Approximate values from a learned model for materials that may not exist (not calculations)

We ran ML-r²SCAN+rVV10 on Na4LaP2O7·2H2O (space group P-4) and found that its hole mass is 13 m_e.